| Crystal | Space group | System | Theory | Remark | Result |
|---|---|---|---|---|---|
| ZnSn₂O₅ | Cmcm | point defect Fe_Zn | ML-HSE | further charges may be stable | (0/+) charge transition level above the VBM 2.31 eV |
| Ge₂CaUO₆ | P2₁/c | - | ML-r²SCAN | - | static relative permittivity 14.0 |
| Gd2O2S | P-3m1 | - | ML-TASK | - | estimated band-gap energy 4.06 eV |
| SRO(010)/AlGaAs₂(100) [zincblende (110)] junction, fit 4 | - | - | ML-r2SCAN+rVV10 | this method failed a lab check | work of separation (WoS) 2.21 J/m^2 |
| Zn2Ga6SiO13 | Pmna | neutral O vacancy, O-rich | ML-PBE0 | - | energy of formation 4.66 eV |
| a-Al₂O₃/Ta₃Sb interface | - | - | ML-r²SCAN | a learned potential made the glass | ideal work of separation with unrelaxed surfaces 0.72 J/m^2 |
| amorphous Sn69Al24Ge7 oxide | - | - | ML-r2SCAN+rVV10 | a learned potential made the glass | formation energy -2.03 eV atom⁻¹ |
| ZnCdAsNCl | P-1 | - | ML-r²SCAN | - | effective mass of electrons 0.43 m_0 |
| AlGaN₂(000-1) covered by Ti₃Pd₅ | - | - | ML-r2SCAN with HSE06 band edges | this method failed a lab check | electron barrier height 1.80 eV |
| MgTcIr₂ | Imm2 | - | ML-r²SCAN | - | intrinsic resistivity at 300 K 13.9 μΩ·cm |
| SrSb2Te4 | R-3m | neutral Sb vacancy, Sb-rich | ML-r2SCAN+rVV10 | - | energy of formation 1.44 eV |
| Sr₃In₂P₄ | Pnnm | point defect V_P | ML-HSE | further charges may be stable | (-/0) charge transition level above the VBM 1.11 eV |